Estimated by a model fitted to DFT

crystal	method	remark	work of separation W_sep [J m-2]
hexagonal WS₂ (0001) on a rhombohedral LaAlO₃ (0001) substrate	ML-predicted r2SCAN+rVV10	-	0.37
rhombohedral NaHF₂ (112̄0) on a tetragonal GeO₂ (100) substrate	ML-predicted r2SCAN+rVV10	-	0.86
tetragonal NbPd₃ (001) on an orthorhombic AlInN₂ (100) [wurtzite (11-20)] substrate	ML-predicted r2SCAN+rVV10	this method failed a lab check: work of separation	4.2
LiYF₄ (101) covered by Co (0001)	ML-predicted r2SCAN+rVV10	this method failed a lab check: a work of adhesion's change between two substrates	0.48
P41212 SiO2(100) on P42/mnm Bi2MgO6(110)	ML-predicted r2SCAN+rVV10	-	2.7
rhombohedral Ba₃As₂O₈ (011̄2) on a tetragonal SnO₂ (100) substrate	ML-predicted r2SCAN+rVV10	-	1.15
hexagonal BeO (101̄0) on a trigonal MgBr₂ (0001) substrate	ML-predicted r2SCAN+rVV10	-	0.24
brookite-structured TiO₂ (110) covered by Ce (001)	ML-predicted r2SCAN+rVV10	this method failed a lab check: a work of adhesion's change between two substrates	2.54
cubic NiMnSb (111) on a hexagonal Sc₅Si₃ (0001) substrate	ML-predicted r2SCAN+rVV10	-	2.82
Sr₂TiO₄ (001) covered by Pt (111)	ML-predicted r2SCAN+rVV10	this method failed a lab check: a work of adhesion's change between two substrates	1.18
rhombohedral SbI₃ (011̄2) on an orthorhombic Na₂S₅ (011) substrate	ML-predicted r2SCAN+rVV10	-	0.34
hexagonal close-packed Os (101̄1) on a tetragonal NbPd₃ (112) substrate	ML-predicted r2SCAN+rVV10	-	5.4
orthorhombic Hf₃AlN (001) on a hexagonal ZnO (101̄0) substrate	ML-predicted r2SCAN+rVV10	this method failed a lab check: work of separation	2.54
TaSi₂ (0001) covered by Zr (0001)	ML-predicted r2SCAN+rVV10	this method has passed no lab check, and failed one on pairs that react	4.39
Im-3m W(110) on P4/nmm SrTiN2(001)	ML-predicted r2SCAN+rVV10	this method failed a lab check: work of separation	1.16
monoclinic ScAl₃N₄ (010) [wurtzite (11-20)] on an orthorhombic Ag₂SO₄ (001) substrate	ML-predicted r2SCAN+rVV10	-	1.45
tetragonal CuAu (001) on a CdI2-type PdTe₂ (0001) substrate	ML-predicted r2SCAN+rVV10	-	2
face-centered cubic Rh (100) on a kesterite-type Cu₂ZnSnS₄ (100) substrate	ML-predicted r2SCAN+rVV10	this method failed a lab check: work of separation	2.87
Pm-3m TiTc(110) on P63/mmc Be(10-11)	ML-predicted r2SCAN+rVV10	-	4.28
trigonal Ni₂In₃ (0001) on a chalcopyrite-type CuPN₂ (100) substrate	ML-predicted r2SCAN+rVV10	this method failed a lab check: work of separation	2.82
cubic ThN (100) on a tetragonal Pd₄Se (110) substrate	ML-predicted r2SCAN+rVV10	-	3.59
graphite-structured C (0001) covered by Sr (111)	ML-predicted r2SCAN+rVV10	this method failed its lab check	0.68
Pnma BaCO3(101) on P21/m ZrS3(001)	ML-predicted r2SCAN+rVV10	-	0.28
face-centered cubic Rh (110) on a tetragonal TeO₂ (110) substrate	ML-predicted r2SCAN+rVV10	this method failed a lab check: work of separation	1.99